Calculated results with some random noise added

1. c-BN, magnesium atom occupying a boron site next to magnesium substituting for boron: approximate HSE06 E_B (neutral) 0.77 eV
2. HfZrO4 [Pc], Si on Hf's site next to Si on Hf's site, an ordered alloy: approximate HSE06 ε(+1/0) above the valence band maximum 1.08 eV